Machine-learning estimates, not calculations

According to ML-r2SCAN+rVV10, the TaN(10-11) (P-62m)/cubic Cu3VS4(110) interface (remark: this method failed a lab check: work of separation) has a work of interfacial separation of 1.5 J m⁻². According to ML-r2SCAN+rVV10, the cubic Cu(110)/orthorhombic Sr3SiO(001) interface (remark: this method failed a lab check: work of separation) has a work of interfacial separation of 1.5 J m⁻². According to ML-r2SCAN+rVV10, the cubic LaCd(110)/cubic SiGe(110) interface (remark: this method failed a lab check: work of separation) has a work of interfacial separation of 2.5 J m⁻². At the ML-r2SCAN+rVV10 level, Pm-3m AuZn(111) on Pm-3m Na3OCl(100) (remark: this method failed a lab check: work of separation) shows a work of interfacial separation of 1.4 J m⁻². At the ML-r2SCAN+rVV10 level, the tetragonal Gd2BiO2(101)/tetragonal MoO2(101) interface shows a work of interfacial separation of 2.4 J m⁻². According to ML-r2SCAN+rVV10, the hexagonal Lu(10-10)/cubic YAg(111) interface has a work of interfacial separation of 2.3 J m⁻². According to ML-r2SCAN+rVV10, P-31m Ta2N(10-10) on Pm-3m TbMg(110) has a work of interfacial separation of 2.8 J m⁻². According to ML-r2SCAN+rVV10, the CuPd(110)–Sn-terminated CaSnO3(010) (orthorhombic perovskite structure) interface (remark: this method failed a lab check: a work of adhesion's change between two substrates) has a work of separation (WoS) of 1.7 J m⁻². At the ML-r2SCAN+rVV10 level, the cubic InP(100)/tetragonal Cu2ZnSiTe4(001) interface shows a work of interfacial separation of 1.3 J m⁻². According to ML-r2SCAN+rVV10, the rhombohedral KDyS2(0001)/rhombohedral RbLaSe2(0001) interface has a work of interfacial separation of 0.8 J m⁻². According to ML-r2SCAN+rVV10, the orthorhombic OsP2(010)/orthorhombic SrCO3(001) interface has a work of interfacial separation of 0.4 J m⁻². According to ML-r2SCAN+rVV10, Fm-3m ScSe(100) on F-43m ZnSe(100) (remark: this method failed a lab check: work of separation) has a work of interfacial separation of 1.1 J m⁻². According to ML-r2SCAN+rVV10, the hexagonal LaGa2(10-12)/cubic NbRuSb(100) interface (remark: this method failed a lab check: work of separation) has a work of interfacial separation of 2.4 J m⁻². According to ML-r2SCAN+rVV10, the cubic ZrN(100)/rhombohedral RbLuO2(10-14) interface (remark: this method failed a lab check: work of separation) has a work of interfacial separation of 1.5 J m⁻². According to ML-r2SCAN+rVV10, the tetragonal Ni2B(110)/hexagonal Tb(10-11) interface has a work of interfacial separation of 4.2 J m⁻². According to ML-r2SCAN+rVV10, R-3m Sb2Te2Se(0001) on P42/nmc ZrO2(101) has a work of interfacial separation of 0.3 J m⁻².